Task: estimate the ML-HSE06 result for platinum substituting for arsenic (Pt(As)) in ordered GaAs0.875P0.125 [F-43m] (remark: further charges may be stable).
Answer: ε(+/0) − Ev 0.39 eV

Task: estimate the ML-r2SCAN with HSE06 band edges result for hafnium substituting for yttrium (Hf(Y)) in YAl7N8 [Cm] (remark: further charges may be stable).
Answer: ε(+/0) − Ev 4.26 eV

Q: What does ML-HSE06 give for a lead-on-thallium antisite defect (Pb(Tl)) in Tl4PbO4 [P-1] (remark: further charges may be stable)?
A: The ε(+/0) − Ev is 1.93 eV.

Q: What does ML-r2SCAN with HSE06 band edges give for fluorine substituting for oxygen (F(O)) in SrY2O4 [Cmcm] (remark: further charges may be stable)?
A: The ε(+/0) − Ev is 4.67 eV.